Machine-learning estimates, not calculations

estimated r2SCAN+rVV10 gives ThTe(110) (Pm-3m) with a NdCd(111) (Pm-3m) overlayer an interface separation energy of 1.64 J/m². estimated r2SCAN+rVV10 predicts that P63/mmc Ti2InN(0001) on F-43m AlAs(110) (remark: this method failed a lab check: work of separation) has an interface separation energy of 2.79 J/m². estimated r2SCAN+rVV10 gives InN(11-20) (P6_3mc) with a ThP(100) (Fm-3m) overlayer (remark: this method failed a lab check: work of separation) an interface separation energy of 2.68 J/m². estimated r2SCAN+rVV10 predicts that V(110) on Mo2C(110) (ζ-Fe2N structure) (remark: this method has passed no lab check, and failed one on pairs that react) has a work of interfacial separation per unit area of 5.04 J/m². estimated r2SCAN+rVV10 gives W(100) (Im-3m) with a SrNbO3(010) (Pnma) overlayer an interface separation energy of 3.19 J/m². estimated r2SCAN+rVV10 gives P63/mmc Ti(0001) on P4/nmm InBi(001) an interface separation energy of 2.13 J/m². estimated r2SCAN+rVV10 gives ThIr5(0001) (P6/mmm) with a HoTl(100) (Pm-3m) overlayer an interface separation energy of 4.86 J/m². estimated r2SCAN+rVV10 predicts that P21/m ZrTe3(001) on R-3m MoB2(10-14) has an interface separation energy of 1.13 J/m².